Machine-learning estimates for materials that may not exist (not first-principles results):

ML-r²SCAN shifted to the HSE06 gap predicts that TlScC₂O₆ (space group C2/c) has a refractive index at long wavelengths of 1.82.
ML-DD-r²SCANH with spin-orbit coupling predicts that Cd₂CaSrO₄ (space group Cmmm) has an excess of the least direct gap over the band gap by DD-r2SCANH of 0.374 eV.
ML-r²SCAN with HSE06 band edges predicts that Pd_Mg in MgO (space group Fm3̄m) (remark: further charges may be stable) has a transition level below conduction band (+1/0) of 4.27 eV.
ML-r2SCAN gives CuAu₃ (space group I4/mmm) a spin polarisation at Fermi level of -6 %.
ML-r2SCAN predicts that MnMoP (space group P2₁/m) has a resistivity times mean free path along worst axis of 28.5 ×10⁻¹⁶ Ω m².
ML-r²SCAN+rVV10 with HSE06 band edges predicts that HgCdO₂(100) with a CaAgP(101̄0) overlayer has a conduction offset (film less substrate) of 0.31 eV.
ML-r²SCAN+rVV10 with HSE06 band edges gives Tb at the In position in InSb (space group F-43m, cubic) (in the growth regime where the defect forms most readily) (remark: further charges may be stable) a formation energy with Fermi level at valence band top (charge -1) of 2.90 eV.
ML-r2SCAN predicts that AgSc₂Mg₂LiCl₁₂ (space group P3̄1c) (T/K = 300) has a median free path (heat carriers) of 9.1 nm.